# Predictions of a model fitted to DFT for known or invented materials (not first-principles results)

formula & symmetry & case & method & remark & result \\
\hline
NiAl(110) coating on Si-ended X1 oxyorthosilicate-structured La$_2$SiO$_5$(010) & - & - & ML-r2SCAN+rVV10 with HSE06 band edges & - & electron injection barrier 2.05 eV \\
triclinic RbInReO$_4$I$_3$ & P1, triclinic & - & ML-DFT-HSE06 & - & predicted energy band gap 2.31 eV \\
Cs2SO4 & Pnma & (001) surface & ML-r2SCAN+rVV10 & - & surface energy σ 0.33 J/m^2 \\
orthorhombic Zr(SO$_4$)$_2$ (zirconium(IV) sulfate) & Pnma, orthorhombic & - & ML-r2SCAN+rVV10 & - & electron band mass 1.77 m_e \\
amorphous Si40La30Al30 oxide & - & - & ML-r2SCAN+rVV10 & a learned potential made the glass & formation energy -3.32 eV atom⁻¹ \\
monoclinic NaAsS$_2$ & C2/c, monoclinic & calculated at 300 K & ML-DFT-r2SCAN & - & lattice thermal conductivity κ$_{pure}$ of isotopically pure material 1.24 W m-1 K-1 \\
Pb(111) coating on fluorite-structured CdF$_2$(111) & - & - & ML-r2SCAN+rVV10 with HSE06 band edges & - & electron injection barrier 0.22 eV \\
hexagonal CrNiGe & P-62m, hexagonal & - & ML-DFT-r2SCAN & - & ω$_p$ 2.28 eV \\
RbMgVO4 & Pnma & (100) surface & ML-DFT-r2SCAN & - & surface energy σ 0.57 J/m^2 \\
Al$_{0.6}$Ti$_{0.4}$O$_{0.38}$N$_{0.88}$ deposited on GaN & - & - & ML-r2SCAN with hybrid band edges & a learned potential made the glass; this method failed a lab check & CBO (barrier for electrons) 0.49 eV \\
glassy Si-B-Al-Hf-O (cation ratio Si:B:Al:Hf = 70:17:9:4) & - & - & ML-r2SCAN+rVV10 & a learned potential made the glass & Young's modulus 60 GPa \\
bilayer NbRhTe4 & - & - & ML-r2SCAN+rVV10 & this method failed a lab check & energy per unit area required to separate the layers 0.367 J/m^2 \\